These calculated values have been blurred a little, so none is exact

{"formula": "cubic BN", "case": "interstitial Mn atoms in charge state +2, unpaired electrons: 1", "xc": "approximate HSE06", "remark": "If the spin changes on the way, to 3 unpaired electrons, the barrier in r2SCAN could be as low as 2.72 eV; If the spin changes on the way, to 3 unpaired electrons, the barrier in HSE06 could be as low as 2.59 eV", "kinetic barrier to long-range diffusion (in all three dimensions) [eV]": 3.2}